ML-r²SCAN predicts that Ba₃P₄Sc₂ [C2/m] has a non-SOC r2SCAN band gap of 0.73 eV. ML-r²SCAN gives H₂₃C₂₄N₃Cl₂O₁₀ [P2₁/c] a non-SOC r2SCAN band gap of 2.32 eV. ML-r²SCAN predicts that Co₁₀Ge₁₅H₁₈I₂N₄Si₁₅ [C2/c] has a non-SOC r2SCAN band gap of 0.47 eV. ML-r²SCAN gives Y3BiSe6 [Cmc21] a non-SOC r2SCAN band gap of 1.49 eV. ML-r²SCAN gives CsNaS [P4/nmm] a non-SOC r2SCAN band gap of 3.10 eV. ML-r²SCAN predicts that CsH₄Na₃ [I4/mmm] has a non-SOC r2SCAN band gap of 3.30 eV. ML-r²SCAN gives C₈H₁₂Cl₃As₅Os [C2/c] a non-SOC r2SCAN band gap of 2.09 eV. ML-r²SCAN predicts that YZr2Ni4Bi2Sb2 [I-42m] has a non-SOC r2SCAN band gap of 0.30 eV. ML-r²SCAN predicts that BiBr₁₀Cs₃Cu₂Na₂ [Cc] has a non-SOC r2SCAN band gap of 1.61 eV. ML-r²SCAN predicts that O₆SnTa₂ [C2/m] has a non-SOC r2SCAN band gap of 2.55 eV. ML-r²SCAN gives AlInP₂S₈ [P222] a non-SOC r2SCAN band gap of 2.81 eV. ML-r²SCAN predicts that BrH₄NO₂Se₆ [P-1] has a non-SOC r2SCAN band gap of 1.72 eV. ML-r²SCAN predicts that O₂Sb₂Sr₅ [P4/mmm] has a non-SOC r2SCAN band gap of 1.12 eV. ML-r²SCAN gives AgBiSe₆Si₂ [C2/c] a non-SOC r2SCAN band gap of 1.26 eV. ML-r²SCAN gives C14H18Br2HgN2 [P-1] a non-SOC r2SCAN band gap of 3.22 eV. ML-r²SCAN gives Li2Mg2Nb4O13 [C2/m] a non-SOC r2SCAN band gap of 3.77 eV. ML-r²SCAN gives Ba₂LaPaSb₄ [P2/m] a non-SOC r2SCAN band gap of 0.28 eV. ML-r²SCAN gives Cu2MgZrS4 [I-4] a non-SOC r2SCAN band gap of 1.50 eV. ML-r²SCAN gives AlK₂O₁₅Ta₅ [P-1] a non-SOC r2SCAN band gap of 3.77 eV. ML-r²SCAN predicts that HfTeO [P4/nmm] has a non-SOC r2SCAN band gap of 0.63 eV. ML-r²SCAN predicts that As₂GeO₈Sr [C2/m] has a non-SOC r2SCAN band gap of 3.81 eV. ML-r²SCAN predicts that BaFO₂Sc [P4/mmm] has a non-SOC r2SCAN band gap of 3.72 eV. ML-r²SCAN predicts that O12H22BN [Cmce] has a non-SOC r2SCAN band gap of 5.64 eV. ML-r²SCAN gives Cr₂K₃LiO₈ [P-3m1] a non-SOC r2SCAN band gap of 3.19 eV. ML-r²SCAN gives Bi2TeS2 [R-3m] a non-SOC r2SCAN band gap of 1.30 eV. ML-r²SCAN predicts that Na₂O₇SeU [Ama2] has a non-SOC r2SCAN band gap of 2.36 eV. ML-r²SCAN predicts that BiAl3Te6 [P-1] has a non-SOC r2SCAN band gap of 1.33 eV. ML-r²SCAN gives AlCl₆Sb [P2₁/c] a non-SOC r2SCAN band gap of 4.21 eV. ML-r²SCAN predicts that Cd₂Cs₆Mo₄Na₂S₁₉Zn [P-3m1] has a non-SOC r2SCAN band gap of 1.90 eV. ML-r²SCAN predicts that B₁₄CaCr₇O₄₆Sb₂ [P1] has a non-SOC r2SCAN band gap of 0.64 eV. ML-r²SCAN predicts that TlInF6 [P-31c] has a non-SOC r2SCAN band gap of 3.42 eV. ML-r²SCAN predicts that TlIn2F7 [Imm2] has a non-SOC r2SCAN band gap of 4.40 eV.